Surrogate-model predictions

At the estimated r2SCAN+rVV10 level, cubic LaZn (111) with a hexagonal AlTi₄N₃ (0001) overlayer shows a work of interfacial separation of 2.98 J m⁻². According to estimated r2SCAN+rVV10, P-4m2 InGaSb2(100) [zincblende (110)] on Fm-3m K2Pt(110) has a work of interfacial separation of 0.81 J m⁻². At the estimated r2SCAN+rVV10 level, cubic NiSi₂ (110) with a cubic ScAs (100) overlayer shows a work of interfacial separation of 1.21 J m⁻². According to estimated r2SCAN+rVV10, Pm-3m ZrRu(100) on Cmcm ZrSi2(021) has a work of interfacial separation of 4.25 J m⁻².